Predictions of a model fitted to DFT for real and hypothetical materials

Task: estimate the ML-PBE0 result for trigonal NbBiPb2O6 [P-3m1].
Answer: optical dielectric constant 5.71

Task: estimate the ML-r²SCAN+rVV10 result for a-La0.54Ta0.38Al0.08O1.88 (remark: a learned potential made the glass).
Answer: energy of formation ΔE_f -3.50 eV per atom

Task: estimate the ML-DFT-r2SCAN result for amorphous silicon tantalum aluminum oxynitride (Ta/(Si+Ta+Al) = 0.35, Al/(Si+Ta+Al) = 0.1, N/(N+O) = 0.32) (remark: a learned potential made the glass).
Answer: static dielectric constant ε_0 9.9

Q: What does ML-r²SCAN+rVV10 give for the PtGe2 (010) (Pnnm)/Ta2AlC (0001) (P63/mmc) interface, fit 2 (remark: this method failed a lab check)?
A: The work of separation (WoS) is 3.78 J m⁻².